Surrogate-model predictions

Q: What does ML-estimated r²SCAN+rVV10 give for Pnma PdSi(011) on Fm-3m SrO(100) (remark: this method failed a lab check: work of separation)?
A: The W_sep is 1.5 J/m^2.

Q: What does ML-estimated r²SCAN+rVV10 give for the tetragonal Ba₂Nb₅O₉ (001)/hexagonal NbN (101̄2) interface?
A: The W_sep is 2.8 J/m^2.

Q: What does ML-estimated r²SCAN+rVV10 give for the cubic LiZn (111)/bcc V (110) interface?
A: The W_sep is 2.6 J/m^2.

Task: estimate the ML-estimated r²SCAN+rVV10 result for the cubic MgPd (100)/cubic BaF₂ (111) interface (remark: this method failed a lab check: work of separation).
Answer: W_sep 0.6 J/m^2

Q: What does ML-estimated r²SCAN+rVV10 give for the hexagonal Ti (0001)/tetragonal CoGa₃ (111) interface?
A: The W_sep is 3.8 J/m^2.

Task: estimate the ML-estimated r²SCAN+rVV10 result for the hexagonal Ti₅Si₃ (101̄0)/cubic SrMg (100) interface.
Answer: W_sep 2.2 J/m^2

Q: What does ML-estimated r²SCAN+rVV10 give for P63/mmc Na3P(0001) on R-3c Ga2O3(0001)?
A: The W_sep is 2.4 J/m^2.

Task: estimate the ML-estimated r²SCAN+rVV10 result for the cubic ZrO₂ (111)/hexagonal InN (0001)B interface.
Answer: W_sep 2.3 J/m^2

Task: estimate the ML-estimated r²SCAN+rVV10 result for the rhombohedral Ti₅Al₂C₃ (0001)/trigonal SrSb₂O₆ (101̄2) interface (remark: this method failed a lab check: work of separation).
Answer: W_sep 4.6 J/m^2

Task: estimate the ML-estimated r²SCAN+rVV10 result for Pnnm CrB4(001) on C2/m Pt3Si(110).
Answer: W_sep 3.9 J/m^2

Q: What does ML-estimated r²SCAN+rVV10 give for the cubic Mo₃Ga (100)/ZrSi2-type HfGe₂ (010) interface?
A: The W_sep is 3.5 J/m^2.

Q: What does ML-estimated r²SCAN+rVV10 give for the chalcopyrite CuInTe₂ (110)/cubic HfPdSn (110) interface?
A: The W_sep is 2.1 J/m^2.

Task: estimate the ML-estimated r²SCAN+rVV10 result for the monoclinic HfZrO₄ (001) [ferroelectric hafnia (100)]/rock-salt TbN (100) interface.
Answer: W_sep 1.8 J/m^2

Task: estimate the ML-estimated r²SCAN+rVV10 result for the cubic ZrMo₂ (100)/hexagonal Zr₅Si₃ (101̄0) interface.
Answer: W_sep 4.1 J/m^2

Q: What does ML-estimated r²SCAN+rVV10 give for the tetragonal Mo₂B (211)/hexagonal NbSe₂ (0001) interface?
A: The W_sep is 2 J/m^2.

Task: estimate the ML-estimated r²SCAN+rVV10 result for the hexagonal TiB₂ (101̄1)/orthorhombic PtGe₂ (110) interface.
Answer: W_sep 2.6 J/m^2